# ML estimates for real and hypothetical materials

Formula & Space group & Theory & Remark & Result \\
\hline
amorphous (Zr0.52Hf0.18Si0.16Ti0.14)O2 & - & ML-r2SCAN+rVV10 & a learned potential made the glass & density 5.51 g/cm³ \\
amorphous Zr0.6Ta0.4O2.2 on Si & - & ML-r2SCAN with hybrid band edges & a learned potential made the glass; this method failed a lab check & electron barrier 0.86 eV \\
Pt (100)/monolayer PbI2 contact & - & ML-r2SCAN+rVV10 & - & unrelaxed work of separation 1.54 J/m² \\
manganese(II) metaphosphate & C2/c, #15 & ML-r2SCAN+U & - & electron effective mass 0.53 m_e \\
Ba2BiRuSb3 & P3m1 & ML-r2SCAN meta-GGA & - & formation energy -0.63 eV/atom \\
CdSe (10-10) with a Ru2Si overlayer & - & ML-r2SCAN meta-GGA & - & interface energy 1.30 J/m² \\
Ba3Sc3Si6Pd5Au3 & R3m, #160 & ML-r2SCAN meta-GGA & - & shear modulus 35.5 GPa \\
AlP (001) with a ZrGa overlayer & - & ML-r2SCAN with HSE06 band edges & this method failed a lab check & electron barrier 0.47 eV \\